Learned estimates of DFT results:

Formula	Functional	Remark	Electron Schottky barrier [eV]
film of Sc3CoC4 on 3C-SiC(001)	ML-r2SCAN with HSE06 band edges	this method failed a lab check	0.27
film of Mo2N on GaN(0001)	ML-r2SCAN with HSE06 band edges	this method failed a lab check	1.02
film of NbPtSi on InAlAs2(110)	ML-r2SCAN with HSE06 band edges	this method failed a lab check	0.54
film of Au2Bi on Ge(001)	ML-r2SCAN with HSE06 band edges	this method failed a lab check	0.63
Sc3RuC4 on BP(110)	ML-r2SCAN with HSE06 band edges	this method failed a lab check	1.26
film of NbB2 on c-BN(001)	ML-r2SCAN with HSE06 band edges	this method failed a lab check	2.84
film of Hf4CuSi4 on diamond(111)	ML-r2SCAN with HSE06 band edges	this method failed a lab check	4.07
film of MgPd on Si(001), with interfacial La	ML-r2SCAN with HSE06 band edges	this method failed a lab check	0.41
film of Fe3Sn on 4H-SiC(000-1)	ML-r2SCAN with HSE06 band edges	this method failed a lab check	1.50
film of Sn on β-Ga2O3(100)	ML-r2SCAN with HSE06 band edges	this method failed a lab check	0.61
film of TiC on Si(110)	ML-r2SCAN with HSE06 band edges	this method failed a lab check	0.40
ZrAl3 on AlGaAs2(110)	ML-r2SCAN with HSE06 band edges	this method failed a lab check	0.77